Source of all values: a machine-learned model estimating the named method's output, not calculations or measurements. Some random noise has been added.

For a cluster of two Sn and two Mg substituted next to a vacancy in α-Ge (remark: all defects neutral), we find the ML-HSE06 total vacancy-dopant binding energy to be about 3.68 eV.
For diamond-cubic Ge (Fd-3m) containing the Al_i defect attached to the Be3V complex, the interstitial detachment energy (cost of moving the added interstitial far from the cluster, all species neutral) at the ML-HSE06 level of theory is about 3.7 eV.
Evaluating the association energy (neutral defects, energy released on pairing) for Zr on Ge's site next to interstitial Co in zinc-blende SiGe (F-43m, an ordered alloy) with ML-HSE06 gives 2.0 eV.
We consider the Mo-Ru pair (Moᵢ–Ruᵢ) in diamond cubic silicon (Fd-3m), for which the ML-HSE06 binding energy for neutral pair from neutral constituents (> 0 is attractive) is 0.8 eV.
